Output of a DFT surrogate for possibly hypothetical materials (not first-principles results).

We ran ML-r2SCAN+U on Ni4Ta2O9 in Pbcn and found that its electron effective mass is 6.5 m0.
We ran ML-r²SCAN on CsRbSrF4 in I4mm and found that its electron effective mass is 0.52 m0.
When beta-ytterbium disilicate is calculated with ML-r²SCAN, the electron effective mass is 31 m0.
We ran ML-r²SCAN on FAsO3 in P-31m and found that its electron effective mass is 0.52 m0.
We ran ML-r2SCAN+rVV10 on C12H16Cl2N4O5 in P-1 and found that its electron effective mass is 8.4 m0.
When phosphorus pentoxide (P2O5) in R3 is calculated with ML-r²SCAN, the electron effective mass is 0.59 m0.
We ran ML-r²SCAN on strontium selenate (SrSeO4) in Cmce and found that its electron effective mass is 0.57 m0.
We ran ML-r2SCAN+rVV10 on TlPdBr3 in C2/c and found that its electron effective mass is 1.13 m0.
When Tb3GdSi4O14 in P-1 is calculated with ML-r²SCAN, the electron effective mass is 24.8 m0.
When LiCuZnGeTe4 in I-4 is calculated with ML-HSE06 + spin-orbit coupling, the electron effective mass is 0.33 m0.
We ran ML-r²SCAN on LiBiZnF6 in P-31c and found that its electron effective mass is 0.98 m0.
We ran ML-r²SCAN on CaSnSe2 in P3 and found that its electron effective mass is 0.31 m0.
We ran ML-r2SCAN+rVV10 on C7H7N2O8Pr in P-1 and found that its electron effective mass is 7.4 m0.
When C18H20Cl6N2O2Pd in P-1 is calculated with ML-r2SCAN+rVV10, the electron effective mass is 6.3 m0.
We ran ML-r²SCAN on CaBiO(CO3)F in Pca2_1 and found that its electron effective mass is 0.70 m0.
When Ag2NaSrCl5 in Cmc2_1 is calculated with ML-r2SCAN+rVV10, the electron effective mass is 0.44 m0.
When MgNiBi4P4O24 in P1 is calculated with ML-r2SCAN+U, the electron effective mass is 4.5 m0.
We ran ML-r2SCAN+U+rVV10 on MnMg2Cl6 in C2/m and found that its electron effective mass is 3.7 m0.
We ran ML-r²SCAN on Y3Ag4AsS8 in R-3m and found that its electron effective mass is 0.32 m0.
When Ho2SnS5 in Pnma is calculated with ML-r²SCAN, the electron effective mass is 0.50 m0.
We ran ML-r2SCAN+rVV10 on Sn5H9IO4 in Ibam and found that its electron effective mass is 0.80 m0.
When NiHf2O6 in Pbcn is calculated with ML-r²SCAN, the electron effective mass is 2.75 m0.
When Al2MoBO6 in Ibam is calculated with ML-r2SCAN+U, the electron effective mass is 2.36 m0.
When Ge4Si5O18 in C2 is calculated with ML-r²SCAN, the electron effective mass is 0.56 m0.